A fitted model's guesses for known or invented materials.

Co$_{3}$Cr$_{4}$(NbO$_{4}$)$_{6}$ in P$\bar{1}$, T = 300 K / ML-r2SCAN+U / isotopically pure lattice thermal conductivity: 6.8 W/m-K
monolayer MoSSe (Se side down) on TiS2 / ML-r2SCAN+rVV10 / unrelaxed separation energy per unit area: 0.30 J/m2